- SrMgZnF6 (P-31c), at 300 K: ML-r2SCAN meta-GGA median group velocity of heat-carrying phonons 2.57 km/s
- VLi3Se3S (Pba2): ML-r²SCAN and r²SCAN+rVV10 highest LO frequency of the IR-active modes 495 cm-1